ML-r2SCAN predicts that glassy Si–N–O (43 at.% Si, 42 at.% N and 15 at.% O, density 2.184 g/cm³) (remark: a learned potential made the glass) has a static k value of 5.71.
ML-r2SCAN predicts that glassy Si–As–Se (24 at.% Si, 46 at.% As and 30 at.% Se) (remark: a learned potential made the glass) has a static k value of 9.5.
ML-r2SCAN gives glassy Ca–H (97 at.% Ca and 3 at.% H, density 2.258 g/cm³) (remark: a learned potential made the glass) a static k value of 13.5.
ML-r2SCAN gives glassy In–Ge–Se (10 at.% In, 16 at.% Ge and 74 at.% Se) (remark: a learned potential made the glass) a static k value of 10.7.
ML-r2SCAN gives glassy Y0.55Te0.35Zr0.1Ox (remark: a learned potential made the glass) a static k value of 17.9.
ML-r2SCAN predicts that glassy Zr-Al-O-N (cation ratio Zr:Al = 57:43, N/(N+O) = 0.28) (remark: a learned potential made the glass) has a static k value of 19.5.
ML-r2SCAN predicts that glassy Zn0.61Ga0.33W0.06Ox (remark: a learned potential made the glass) has a static k value of 12.9.
ML-r2SCAN predicts that amorphous P oxynitride with 25% N (remark: a learned potential made the glass) has a static k value of 5.42.
ML-r2SCAN predicts that glassy Ge–Te–Se–S (18 at.% Ge, 44 at.% Te, 22 at.% Se and 16 at.% S) (remark: a learned potential made the glass) has a static k value of 16.0.
ML-r2SCAN gives glassy Si-B-O-N (cation ratio Si:B = 72:28, N/(N+O) = 0.64) (remark: a learned potential made the glass) a static k value of 6.22.
ML-r2SCAN gives glassy Si0.64Ca0.36Ox (remark: a learned potential made the glass) a static k value of 7.19.
ML-r2SCAN predicts that glassy Ge–Sb–Se (32 at.% Ge, 4 at.% Sb and 64 at.% Se) (remark: a learned potential made the glass) has a static k value of 10.1.
ML-r2SCAN predicts that glassy Nb–Ga–Si–Sb (37 at.% Nb, 19 at.% Ga, 15 at.% Si and 29 at.% Sb) (remark: a learned potential made the glass) has a static k value of 20.6.
ML-r2SCAN predicts that glassy Si0.58Li0.33Y0.09Ox (remark: a learned potential made the glass) has a static k value of 6.53.
ML-r2SCAN gives glassy In0.71Zn0.13Sn0.13Al0.03Ox (remark: a learned potential made the glass) a static k value of 15.6.
ML-r2SCAN gives glassy Ge–Sb–S (43 at.% Ge, 18 at.% Sb and 39 at.% S) (remark: a learned potential made the glass) a static k value of 21.8.
ML-r2SCAN predicts that amorphous Mo59Si41 oxynitride with 11% N (remark: a learned potential made the glass) has a static k value of 9.0.
ML-r2SCAN predicts that glassy La–As–Se (25 at.% La, 16 at.% As and 59 at.% Se) (remark: a learned potential made the glass) has a static k value of 20.9.
ML-r2SCAN predicts that glassy In0.49Zn0.39Sn0.08Zr0.04Ox (remark: a learned potential made the glass) has a static k value of 15.6.
ML-r2SCAN predicts that glassy La0.65Ta0.35Ox (remark: a learned potential made the glass) has a static k value of 22.7.
ML-r2SCAN gives glassy Si0.506N0.494:H (19 at.% H, density 2.864 g/cm³) (remark: a learned potential made the glass) a static k value of 9.2.
ML-r2SCAN predicts that glassy Hf0.52Zr0.29Al0.19Ox (remark: a learned potential made the glass) has a static k value of 18.8.
ML-r2SCAN predicts that amorphous Y oxynitride with 8% N (remark: a learned potential made the glass) has a static k value of 19.0.
ML-r2SCAN gives amorphous Si67Zr33 oxynitride with 64% N (remark: a learned potential made the glass) a static k value of 13.2.